Sr2Pt3ZrSi2 in Cmmm
functional: ML-r²SCAN
plasma frequency: 3.39 eV

Mg₄FePd₂Zn in R3̄m, #166
functional: ML-r²SCAN
plasma frequency: 4.18 eV

BaTiP in C2/c, #15
functional: ML-r²SCAN
plasma frequency: 1.55 eV

V₅W₄Al in P4/mmm, #123
functional: ML-r²SCAN
plasma frequency: 3.99 eV

Mn₃Si₂S in P3̄m1, #164
functional: ML-r²SCAN
plasma frequency: 3.45 eV

FeCaGa2 in C2/m
functional: ML-r²SCAN
plasma frequency: 2.36 eV

K₄Na₃F₁₀ in I4/mmm, #139
functional: ML-r²SCAN
plasma frequency: 0.76 eV

NbW₆Mo₃ in I4̄3d, #220
functional: ML-r²SCAN
plasma frequency: 6.44 eV